Formula; Space group; Case; Method; Remark; Result
Sc3S2Se (0 0 1); Immm, no. 71; -; ML-r²SCAN; -; surface energy per unit area 0.6 J/m^2
amorphous 60MgO·35SiO2·5TiO2; -; -; ML-r²SCAN; a learned potential made the glass; predicted band gap including tail states 3.6 eV
BaC6O4N2H2; Cc, no. 9; -; ML-HSE; -; predicted energy band gap 4.2 eV
PuMnAl2 (0 1 0); Cmcm, no. 63; -; an ML model of the study of adsorption in HSE06 (starting from r2SCAN's structures); -; HSE06 adsorption energy of H -0.5 eV
Co(0001) on SnO2(100) (rutile structure); -; -; ML-r2SCAN+rVV10 with HSE06 band edges; -; n-type Schottky barrier -0.2 eV
junction between β-Al0.5In0.25Ga1.25O3 and β-Al1.5In0.25Ga0.25O3, coherently strained to (010)-oriented β-Al1.5In0.5O3; -; -; an ML model of a dielectric-dependent hybrid+SOC; this method failed a lab check; conduction band offset Ec(β-Al1.5In0.25Ga0.25O3) − Ec(β-Al0.5In0.25Ga1.25O3) 0.7 eV
BaLaScO4; I4mm, no. 107; -; ML-r2SCAN, quasi-harmonic to first order; -; direction-averaged linear expansion coefficient αL(300 K) computed with the r2SCAN functional 10 ×10⁻⁶ K⁻¹
amorphous Ge6Si9As6Te79; -; -; ML-r2SCAN+rVV10; a learned potential made the glass; mass density (ρ) 5.2 g/cm^3
BaSr2(NdO3)2; C2/m, no. 12; -; ML-r²SCAN; -; hole effective mass mh* 2.2 mₑ
ordered MgS0.6Se0.4; I-4m2, no. 119; temp. 300 K; ML-r²SCAN; -; lattice thermal conductivity κ_pure of isotopically pure material 17 W m-1 K-1
crystalline AuMo/amorphous ZrO2 gate stack, with 2 O/nm² at the interface; -; -; ML-r²SCAN; a learned potential made the glass; unrelaxed work of separation 2.3 J/m^2
junction between AlGaAs (Al content 87.5%) and In0.4375Al0.4375Ga0.125As, coherently strained to (001)-oriented In0.482Al0.518As; -; -; ML-HSE06+SOC; this method failed a lab check; valence band offset Ev(Al0.875Ga0.125As) − Ev(In0.4375Al0.4375Ga0.125As) -0.1 eV
In0.1875Ga0.8125As0.125Sb0.875/MgS on GaSb(001); -; -; ML-HSE06+SOC; this method failed a lab check; conduction band offset Ec(MgS) − Ec(In0.1875Ga0.8125As0.125Sb0.875) 0.6 eV
junction between AlGaAs (Al content 12.5%) and In0.6875Ga0.3125As0.375P0.625, coherently strained to (001)-oriented GaAs; -; -; ML-HSE06+SOC; this method failed a lab check; conduction band offset Ec(In0.6875Ga0.3125As0.375P0.625) − Ec(Al0.125Ga0.875As) -0.3 eV
La3InS6; Cmc21; -; ML-r2SCAN and r2SCAN+rVV10; -; ε_inf 5.8
Y(0001) contact to 1L WSSe (Se side down); -; -; ML-r2SCAN+rVV10; -; unrelaxed work of separation W_sep 1.4 J/m^2